A fitted model's guesses for possibly hypothetical materials (not simulated directly):

Q: What does ML-r2SCAN meta-GGA give for HgGa4As4S (R3m, #160)?
A: The clamped-ion permittivity ε_∞ computed with the r2SCAN functional is 11.3.

Task: estimate the ML-r²SCAN+rVV10 with HSE06 band edges result for the TbMg (110) (Pm-3m)/MgO (100) (Fm-3m) contact (remark: this method failed a lab check; 4f levels left out).
Answer: Schottky barrier Φ_n 2.01 eV

Q: What does ML-r²SCAN+rVV10 give for C36H36N2Sn2 (P-1, #2)?
A: The electron effective mass m* is 4.9 m_e.

Q: What does ML-r²SCAN with HSE06's shift give for Al24.5Hf17.7O28.9N28.9 glass (remark: a learned potential made the glass; this method failed a lab check)?
A: The predicted Tauc optical gap is 3.76 eV.

Task: estimate the ML-r²SCAN+rVV10 result for TiH2 (101) (I4/mmm) with an InBi (001) (P4/nmm) overlayer, fit 2 (remark: this method failed a lab check).
Answer: work of separation per unit area 0.77 J/m²

Q: What does ML-r2SCAN meta-GGA give for Ba3IrIn3 (C2/m, #12)?
A: The shear modulus of elasticity is 11.9 GPa.

Q: What does ML-r²SCAN+rVV10 with HSE06 band edges give for the V (110) (Im-3m)/MoO3 (100) (Pnma) contact (remark: this method failed a lab check)?
A: The Schottky barrier Φ_n is 0.16 eV.

Task: estimate the ML-r²SCAN with HSE06 band edges result for NbB on Cd2SeTe(001) (remark: this method failed a lab check).
Answer: Schottky barrier Φ_n 0.09 eV

Q: What does ML-r2SCAN meta-GGA give for a (001)-oriented LuFe2Ge2 surface (I4/mmm, #139)?
A: The surface energy σ is 1.60 J/m².

Q: What does ML-HSE06 hybrid DFT give for Ca2MgZn4P2S11 (P-42_1m, #113)?
A: The optical permittivity ε_opt is 4.85.

Q: What does ML-r²SCAN+rVV10 give for the (010) surface of Ba9Ce3Mn3S19 (Pmn21)?
A: The surface energy σ is 0.63 J/m².

Q: What does ML-r²SCAN+rVV10 with HSE06 band edges give for I41/amd Mo2N(001) on Pm-3m Ca3BiN(110) (remark: this method failed a lab check)?
A: The Schottky barrier Φ_n is 0.75 eV.

Task: estimate the ML-r²SCANh result for Sr5VP4BrO17 (R3c).
Answer: static dielectric constant κ 11.8

Task: estimate the ML-r2SCAN meta-GGA result for an isolated Ag solute atom in hafnium (P6_3/mmc, #194).
Answer: dissolution energy from the elemental solute 0.45 eV

Task: estimate the ML-r²SCAN with HSE06 band edges result for Nb on In's site in InGa3P4 (P-43m) (in the growth that favours it most) (remark: further charges may be stable).
Answer: defect formation energy E^f for a mid-gap Fermi level 2.46 eV

Q: What does ML-PBEsol + SOC give for SrPdSn (Cmmm)?
A: The electrical resistivity at 300 K is 38.0 uOhm cm.